| Crystal | Functional | Remark | Effective workfunction Φ_eff [eV] |
|---|---|---|---|
| crystalline RuTa gate on a-HfSiO₄, with 4.5 O/nm² at the interface | ML-r2SCAN | a learned potential made the glass; this method failed a lab check | 4.72 |
| PdLa gate on a-ZrO₂ | ML-r2SCAN | a learned potential made the glass; this method failed a lab check | 3.58 |
| AlNb gate on a-ZrO₂, with 2 O/nm² at the interface | ML-r2SCAN | a learned potential made the glass; this method failed a lab check | 3.79 |
| CoPt gate on a-HfO₂ | ML-r2SCAN | a learned potential made the glass; this method failed a lab check | 4.81 |